Estimates for ideal, clean interfaces

estimated r²SCAN+rVV10 run on cubic CoGa (110) deposited on rhombohedral BaGeF6 (11-20) (remark: this method failed a lab check: work of separation) finished: work of separation = 0.4 J/m²
estimated r²SCAN+rVV10 run on rutile IrO2 (100) deposited on cubic SrSe (100) (remark: this method failed a lab check: work of separation) finished: work of separation = 1 J/m²
estimated r²SCAN+rVV10 run on spinel ZnRh2O4 (100) deposited on defect chalcopyrite ZnAl2Te4 (100) finished: work of separation = 1.7 J/m²
estimated r²SCAN+rVV10 run on orthorhombic MoP2 (010) deposited on antiperovskite Na3OCl (110) (remark: this method failed a lab check: work of separation) finished: work of separation = 0.5 J/m²
estimated r²SCAN+rVV10 run on cubic YH2 (110) deposited on tetragonal Cu2WS4 (001) (remark: this method failed a lab check: work of separation) finished: work of separation = 1.1 J/m²
estimated r²SCAN+rVV10 run on tetragonal Ti5Se4 (100) deposited on orthorhombic ZnSb (010) (remark: this method failed a lab check: work of separation) finished: work of separation = 0.6 J/m²
estimated r²SCAN+rVV10 run on orthorhombic PtO2 (010) deposited on tetragonal GeO2 (110) finished: work of separation = 0.4 J/m²
estimated r²SCAN+rVV10 run on orthorhombic Sc2Se3 (001) deposited on cubic RbCaF3 (110) finished: work of separation = 1.1 J/m²
estimated r²SCAN+rVV10 run on tetragonal Zr5Te4 (110) deposited on rhombohedral NaHoS2 (10-14) (remark: this method failed a lab check: work of separation) finished: work of separation = 0.8 J/m²
estimated r²SCAN+rVV10 run on Pbam Y4C5(010) on Fm-3m LaMg3(100) finished: work of separation = 2 J/m²
estimated r²SCAN+rVV10 run on β-MoTe2 (001) deposited on cubic TiPtSn (110) (remark: this method failed a lab check: work of separation) finished: work of separation = 1.2 J/m²
estimated r²SCAN+rVV10 run on Chevrel-phase Mo3Te4 (10-11) deposited on hexagonal YB2 (10-11) finished: work of separation = 1.7 J/m²